Ag4GaSi3O12 [R-3], neutral O vacancy, O-rich | ML-DFT-r2SCAN | defect formation enthalpy ΔH_f 1.01 eV
monoclinic ClIZr [Cm], temperature: 300 | ML-r2SCAN+rVV10 | isotope-pure κ_ph at T = 300 K, averaged over directions (BTE, r2SCAN) 10.5 W m-1 K-1
cubic GaIn3O6(111) slab [Ia-3] | an ML model of the study of adsorption in HSE06+D4 (starting from r2SCAN's structures) | H adsorption energy (HSE06+D4) -0.94 eV
Zr7ZnCo12CuFe7 [F-43m] | ML-DFT-PBEsol | shear modulus of elasticity 70 GPa
orthorhombic AgCd2GaTe4 [Pmn21], Ag_i diffusion, ion charge: 1, path: the easiest | ML-HSE06 on a learned potential's paths | diffusion barrier 0.27 eV
rhombohedral HfMnSe3 [R3c] | ML-r2SCAN+rVV10 | formation enthalpy -1.24 eV/atom
interface of In0.75Ga0.25As0.375P0.625 with GaAsSb (Sb fraction 0.375), (001) orientation, at the in-plane lattice constant of InP | ML-HSE06 + SOC (remark: this method failed a lab check) | hole barrier from In0.75Ga0.25As0.375P0.625 into GaAs0.625Sb0.375 -0.57 eV
rhombohedral Fe8Ni5Pd3Pt2 [R-3m] | ML-DFT-r2SCAN | shear modulus of elasticity 70 GPa